ML-r²SCAN gives Sr$_2$Pt$_3$Ni (R$\bar{3}$m, #166) an interband ε2 (1 eV) of 37.
ML-r²SCAN predicts that Ca$_4$As$_2$N (I4/mmm, #139) has an interband ε2 (1 eV) of 7.
ML-r2SCAN+rVV10 predicts that YCaNi$_3$ (P3m1, #156) has an interband ε2 (1 eV) of 35.
ML-r²SCAN predicts that Zr$_2$TiNi$_{11}$Ag (I$\bar{4}$2m, #121) has an interband ε2 (1 eV) of 42.
ML-r²SCAN predicts that Ca$_2$Pt (Ama2, #40) has an interband ε2 (1 eV) of 35.
ML-r²SCAN predicts that La3IrZn3Ge2 (P-6m2) has an interband ε2 (1 eV) of 26.
ML-r²SCAN predicts that Mn$_3$Rh (Fm$\bar{3}$m, #225) has an interband ε2 (1 eV) of 27.
ML-r²SCAN predicts that Sc$_2$Zn$_3$Ge$_4$ (Cmce, #64) has an interband ε2 (1 eV) of 41.
ML-r²SCAN gives Mg4PdAg2 (R-3m) an interband ε2 (1 eV) of 36.
ML-r²SCAN gives MgRhZn$_{11}$ (C2/m, #12) an interband ε2 (1 eV) of 56.
ML-r2SCAN+rVV10 gives Ca4Pu6Si2Te3AsP (R3m) an interband ε2 (1 eV) of 11.
ML-r²SCAN gives Al$_{14}$Cu$_{10}$Ni$_{12}$Ru$_9$ (P$\bar{3}$m1, #164) an interband ε2 (1 eV) of 44.